Estimated by a model fitted to DFT

VN (100) (Fm-3m)/MoP<sub>2</sub> (111) (Cmc2<sub>1</sub>) | ML-predicted r2SCAN+rVV10 | work of separation 1.73 J/m²
Ga<sub>2</sub>O<sub>3</sub> (0001) (R-3c)/BaH<sub>2</sub> (100) (Pnma) | ML-predicted r2SCAN+rVV10 | work of separation 1.66 J/m²
Na<sub>2</sub>PtO<sub>2</sub> (011) (Immm)/GaGeTe (0001) (R-3m) | ML-predicted r2SCAN+rVV10 | work of separation 0.39 J/m²
P-3m1 PdTe2(0001) on P63/mmc Ti(10-10) | ML-predicted r2SCAN+rVV10 | work of separation 3.03 J/m²
NbB (010) (Cmcm)/Ru<sub>5</sub>Si<sub>3</sub> (110) (Pbam) | ML-predicted r2SCAN+rVV10 | work of separation 4.98 J/m²
F-43m GaAs(110) on R-3 CaSnO3(01-12) | ML-predicted r2SCAN+rVV10 | work of separation 1.05 J/m²
Pn-3m SiC2N4(110) on P213 RuSi(110) | ML-predicted r2SCAN+rVV10 | work of separation 0.65 J/m²
Bi(0001) on VN(001) (rock salt structure) | ML-predicted r2SCAN+rVV10 (remark: this method has passed no lab check, and failed one on pairs that react) | work of separation 0.73 J/m²
SrZn<sub>2</sub>P<sub>2</sub> (0001) (P-3m1)/Pb<sub>3</sub>O<sub>4</sub> (100) (Pbam) | ML-predicted r2SCAN+rVV10 | work of separation 0.76 J/m²
Cmcm CaAg(001) on Fm-3m ThN(100) | ML-predicted r2SCAN+rVV10 | work of separation 1.33 J/m²
Cu<sub>2</sub>SnTe<sub>3</sub> (010) (Imm2)/W<sub>5</sub>Si<sub>3</sub> (110) (I4/mcm) | ML-predicted r2SCAN+rVV10 | work of separation 2.26 J/m²
HoHg (100) (Pm-3m)/ZnGa<sub>2</sub>Te<sub>4</sub> (100) (I-4) | ML-predicted r2SCAN+rVV10 (remark: this method failed a lab check: work of separation) | work of separation 2.03 J/m²
ScPt<sub>3</sub> (111) (Pm-3m)/Sr<sub>2</sub>Nb<sub>5</sub>O<sub>9</sub> (001) (P4/mmm) | ML-predicted r2SCAN+rVV10 | work of separation 1.86 J/m²
BaPd (111) (Cmcm)/ZrO<sub>2</sub> (111) (Fm-3m) | ML-predicted r2SCAN+rVV10 (remark: this method failed a lab check: work of separation) | work of separation 0.84 J/m²
Al<sub>6</sub>Ge<sub>5</sub> (10-11) (R-3c)/MgNb<sub>2</sub>O<sub>6</sub> (100) (Pbcn) | ML-predicted r2SCAN+rVV10 | work of separation 1.5 J/m²
P4/nmm BaHI(001) on P42/mnm FeF2(110) | ML-predicted r2SCAN+rVV10 | work of separation 0.69 J/m²